Estimated by a model fitted to DFT

compound & method & remark & ideal work of separation [J/m^2] \\
\hline
Ni (111) in contact with La-terminated La2SiO5 (010) & surrogate r2SCAN+rVV10 & this method failed a lab check: a work of adhesion's change between two substrates & 1.28 \\
P63/mmc CrSb(0001) on P-6m2 LiPd(0001) & surrogate r2SCAN+rVV10 & - & 2.79 \\
IrO2 (101)/WB2 (0001) & surrogate r2SCAN+rVV10 & - & 5.32 \\
Pm-3m ThRh3(100) on Fm-3m Pd(110) & surrogate r2SCAN+rVV10 & - & 4.24 \\
ThCl4 (101)/cubic SrZrO3 (110) & surrogate r2SCAN+rVV10 & - & 1.2 \\
Sr (111) in contact with rutile-type GeO2 (100) & surrogate r2SCAN+rVV10 & this method failed a lab check: a work of adhesion's change between two substrates & 2.35 \\
Fm-3m VN(100) on P6/mmm ThNi2(0001) & surrogate r2SCAN+rVV10 & - & 2.88 \\
SrCN2 (01-12)/LaTaO4 (001) & surrogate r2SCAN+rVV10 & - & 1.42 \\